Surrogate-model predictions for real and hypothetical materials (not simulated directly):

Q: What does ML-r2SCAN give for glassy Se0.54S0.29Ge0.15In0.02 (remark: a learned potential made the glass)?
A: The static dielectric constant is 7.19.

Q: What does ML-r2SCAN give for glassy Ga0.37Si0.33Hf0.3O1.81 (remark: a learned potential made the glass)?
A: The static dielectric constant is 9.9.